Surrogate-model predictions

Calculations on a film of Ta2GaC(0001) on Cu3Sn(001) with ML-predicted r2SCAN+rVV10 yield a work of separation of 3.67 J/m².
Calculations on Fd-3m ZnAl2O4(100) on Pm-3m KMgH3(100) with ML-predicted r2SCAN+rVV10 yield a work of separation of 1.55 J/m².
With ML-predicted r2SCAN+rVV10, we obtain for a film of A15 tungsten(110) on niobium triselenide (10-1) a work of separation of 2.45 J/m².
Calculations on Ibam V6Si5(010) on P42/mnm MoO2(001) with ML-predicted r2SCAN+rVV10 yield a work of separation of 2.87 J/m².
Calculations on P63/mmc Mg(0001) on Fm-3m NbC(100) with ML-predicted r2SCAN+rVV10 yield a work of separation of 1.45 J/m².
Calculations on a film of NbRh3(100) on Hf3Te2(001) with ML-predicted r2SCAN+rVV10 yield a work of separation of 1.93 J/m².
With ML-predicted r2SCAN+rVV10, we obtain for Cmcm YGe3(010) on Fm-3m Al(111) a work of separation of 1.91 J/m².
Calculations on Pnma Nb2C(100) on P42/mmc PtS(101) with ML-predicted r2SCAN+rVV10 (remark: this method failed a lab check: work of separation) yield a work of separation of 2.87 J/m².
With ML-predicted r2SCAN+rVV10, we obtain for nickel germanide (210) (MnP type) covered by rhodium(111) (remark: this method has passed no lab check, and failed one on pairs that react) a work of separation of 3.54 J/m².
With ML-predicted r2SCAN+rVV10, we obtain for Pm-3m RbAu(110) on F-43m InP(100) a work of separation of 1.3 J/m².
Calculations on a film of Cr3C(011) on ZrMo2(100) with ML-predicted r2SCAN+rVV10 yield a work of separation of 4.95 J/m².
With ML-predicted r2SCAN+rVV10, we obtain for P63/mmc AlTi4N3(0001) on P4/mmm TaRu(110) a work of separation of 5.3 J/m².